Formula & Space group & Functional & Lattice vibrational free energy at 50 K [meV atom⁻¹] \\
\hline
orthorhombic CoLaSr$_{2}$O$_{6}$ & P2$_{1}$2$_{1}$2$_{1}$ & ML-DFT (r2SCAN) & 53.4 \\
Pr3Ge2O8Cl & C2/c & ML-DFT (r2SCAN) & 61.8 \\
cubic Sn$_{4}$BNi$_{3}$ & Pm$\bar{3}$m & ML-DFT (r2SCAN) & 32.6 \\
PrMnSi & P4/nmm & ML-DFT (r2SCAN) & 32.6 \\